Approximate values from a learned model for possibly hypothetical materials (not first-principles results)

formula  space group  method  formation energy [eV per atom]
triclinic TePuO  #1  ML-r2SCAN+rVV10  -2.40
SrCu2P4  Fddd  ML-DFT (r2SCAN)  -0.53
tetragonal ZrY6CaCON6  #123  ML-DFT-PBEsol  -1.81
orthorhombic Zn5RuCa6  #65  ML-DFT (r2SCAN)  -0.15
Rh6ZnGa3  P21/m  ML-r2SCAN+rVV10  -0.51
rhombohedral Y14Te12I5Br3  #166  ML-r2SCAN+rVV10  -1.63
rhombohedral Rh3TlK2F12  #166  ML-DFT (r2SCAN)  -2.15
tetragonal Rh4ZrHfMg2  #123  ML-DFT (r2SCAN)  -0.87
monoclinic PtCo2Ag2F6  #12  ML-r2SCAN+U  -1.53
Y2GeSe  R-3m  ML-r2SCAN+rVV10  -1.65
orthorhombic Au6Al9CsRb2  #65  ML-DFT (r2SCAN)  -0.39
tetragonal Cu4Hf2PuEuO8  #129  ML-DFT (r2SCAN)  -2.46
rhombohedral ZrV12Ga2Si3Ni  #160  ML-DFT (r2SCAN)  -0.37
orthorhombic ScYO3  #70  ML-DFT (r2SCAN)  -3.81
Cr3Cu5Ir2Pd2Pt3  I-4m2  ML-DFT (r2SCAN)  -0.17
tetragonal AlCuPt2La  #119  ML-DFT (r2SCAN)  -0.95